Estimated by a model fitted to DFT

[ML-estimated r2SCAN+rVV10] P6422 TaSi2(10-10) on Fm-3m BaTe(100) (remark: this method failed a lab check: work of separation): work of separation = 1.23 J/m²
[ML-estimated r2SCAN+rVV10] orthorhombic KO(010) grown on hexagonal TlInS2(0001): work of separation = 0.29 J/m²
[ML-estimated r2SCAN+rVV10] orthorhombic Co2Si(001) grown on hexagonal Ti3Se4(10-10): work of separation = 2.45 J/m²
[ML-estimated r2SCAN+rVV10] cubic LaPb3(100) grown on rhombohedral GaBO3(10-14) (remark: this method failed a lab check: work of separation): work of separation = 0.98 J/m²
[ML-estimated r2SCAN+rVV10] rhombohedral PtCoO2(01-12) grown on hexagonal Mg(0001): work of separation = 2.58 J/m²
[ML-estimated r2SCAN+rVV10] cubic BaF2(110) grown on orthorhombic NaMgF3(001): work of separation = 0.51 J/m²
[ML-estimated r2SCAN+rVV10] hexagonal TaS2(0001) grown on cubic ScNi2(111): work of separation = 2.8 J/m²
[ML-estimated r2SCAN+rVV10] monoclinic Nb6C5(110) grown on hexagonal MnSb(10-10): work of separation = 2.32 J/m²
[ML-estimated r2SCAN+rVV10] Y(0001) in contact with Sr-terminated SrMoO3(001) (cubic perovskite structure) (remark: this method has passed no lab check, and failed one on pairs that react): work of separation = 1.68 J/m²
[ML-estimated r2SCAN+rVV10] Sr(111) on TiAl-ended Ti3AlN(111) (antiperovskite structure) (remark: this method has passed no lab check, and failed one on pairs that react): work of separation = 1.71 J/m²
[ML-estimated r2SCAN+rVV10] P21/c Ba3As14(010) on F-43m CdS(110): work of separation = 0.43 J/m²
[ML-estimated r2SCAN+rVV10] cubic TmAu(110) grown on orthorhombic TiSi(001): work of separation = 2.43 J/m²